Wherever a method is named below, the value is a machine-learned estimate of what it would give, not a calculation or measurement. Some random noise has been added.

For Ga on W's site next to P on S's site in 2H-WS2 (P63/mmc), the surrogate HSE06 Eb (neutral pair from neutral constituents, positive if bound) is 0.2 eV.
What does surrogate r2SCAN give for the relaxed separation energy per unit area of NiAl (110) on MoC (10-10) (tungsten carbide structure) with 1/2 ML of H between them (remark: not checked against measurements)? about 0.8 J/m^2.
Note on the Sb-on-Se substitution as a nearest neighbour of substitutional N on the Se site in monolayer WSe2: neutral-state binding energy with surrogate HSE06 is about 1.2 eV.
Note that the surrogate r2SCAN+rVV10 work of separation for a film of Sb (0001) on Al2O3 (100) (β-gallia structure) with 2.0e14 Cl atoms per square centimetre at the interface (remark: this method failed a lab check: a work of adhesion's change between two substrates) is about 0.3 J/m^2.
Applied to As on Sb's site next to interstitial Co in zinc-blende GaSb (F-43m), surrogate HSE06 gives the pairing energy (energy cost of separating the pair) for neutral defects as about 0.3 eV.
Surrogate r2SCAN predicts the relaxed adhesion energy (work per area to split the interface, minimized over which surface keeps the impurity) for Cu (111) bonded to TiSi-terminated Ti5Si3 (0001) (Mn5Si3 structure) with 10.5 F atoms per square nanometre in between (remark: not checked against measurements) to be 0.49 J/m^2.
Modelling an extra Li atom between lattice sites bound to the Bi4V cluster in elemental silicon (Si) (remark: all defects neutral) with surrogate HSE06, one finds that the stepwise interstitial binding energy is about 0.92 eV.
The surrogate r2SCAN+rVV10 prediction for the work of separation (relaxed, with the impurity staying on whichever surface gives the lower energy) of HfO2 (110) (polar orthorhombic hafnia structure) covered first with 13.7 atoms/nm² of Mn and then with Bi (0001) (remark: this method failed a lab check: a work of adhesion's change between two substrates) is 1.38 J/m^2.
As for the Pt$_{i}$–Zn$_{i}$ pair in Si-I, the binding energy (positive if they attract) (between neutral defects) with surrogate HSE06 comes out at 1.2 eV.
Entry for In (101)/N-terminated Ta2N (-12-11) (ε-Fe2N structure) with 6.9 atoms/nm² of F between film and substrate (remark: not checked against measurements): surrogate r2SCAN relaxed separation work (lower of the values for leaving the impurity on the film or on the substrate) = 0.35 J/m^2.
Method: surrogate r2SCAN; property: solute segregation energy (energy with the dopant at its preferred interface site less that with it in the semiconductor); structure: an extra Ti atom between lattice sites at the interface of Si (001) with an overlayer of ZrGe2 (remark: an idealized interface); value: -1.64 eV.
System: N at an interstitial site at the buried interface of ScRu-covered Si (001) (remark: an idealized interface); functional: surrogate r2SCAN; segregation energy: about -2.5 eV.
When a defect pair of an oxygen vacancy and a manganese-for-gallium substitution in beta-Ga2O3 (C2/m) is treated with surrogate HSE06, the pairing energy for neutral defects (positive = bound) is about -0.40 eV.
The table lists the surrogate r2SCAN dopant segregation energy for a single Ga atom replacing Si at the junction of Eu and SiGe (001) (remark: an idealized interface) as about -1.1 eV.
Within the surrogate r2SCAN approximation, the relaxed interfacial work of separation for W (110) bonded to YF3 (001) (β-YF3 structure) with 2/3 ML of C in between (remark: not checked against measurements) takes the value 0.7 J/m^2.
Q: What is the surrogate HSE06 E_bind for neutral pair from neutral constituents (energy released on pairing) for N on Si's site next to interstitial Ru in diamond cubic Si (Fd-3m)? A: 1.8 eV.
